Estimates for ideal, clean interfaces

{"compound": "HfSi₂(010) [Cmcm]/W₂B(001) [I4/mcm] interface", "method": "ML-estimated r2SCAN+rVV10", "work of separation [J/m²]": 6}
{"compound": "F-43m CuBr(110) on P43212 Cu2S(101)", "method": "ML-estimated r2SCAN+rVV10", "work of separation [J/m²]": 0.43}